Estimated by a model fitted to DFT

α-Al2O3 in R-3c, In on Al's site next to Zn on Al's site / ML-estimated HSE06 / energy released by the reaction In_Al(0) + Zn_Al(0) → In_Al–Zn_Al(0) 0.1 eV
wurtzite AlN, single Zn atom replacing Al as a nearest neighbour of the C interstitial / ML-HSE06 / binding energy with the Fermi level at mid-gap 0.75 eV
bixbyite In2O3, nearest-neighbour pair of a single C atom replacing O and P occupying one In site / ML-HSE06 / binding energy (attraction positive) for C_O(+6) + P_In(+2) → C_O–P_In(+8) -1.54 eV
HfO2 in Pca21, complex of a La_Hf substitution and a P_Hf substitution / estimated HSE06 / binding energy (positive if they attract) (La_Hf(-1) + P_Hf(-1) → La_Hf–P_Hf(-2)) 0.28 eV
cubic BN, Nb replacing a B atom paired with a C_i interstitial / ML-estimated HSE06 / energy gain upon Nb_B(0) + C_i(-1) → Nb_B–C_i(-1) 3.27 eV
bixbyite Y2O3, Li_Y-N_O pair / ML-estimated HSE06 / binding energy (positive if they attract) (Li_Y(-1) + N_O(+4) → Li_Y–N_O(+3)) 3.64 eV
HfZrO4 in Pc, Be_Zr-Ta_Hf pair, an ordered alloy / ML-HSE06 / binding energy associated with Be_Zr(+1) + Ta_Hf(+1) → Be_Zr–Ta_Hf(+2) 0.26 eV
α-SnO, nearest-neighbor pair of a Na atom at an interstitial site and a Mn interstitial / ML-predicted HSE06 / binding energy when E_F lies at mid-gap -0.1 eV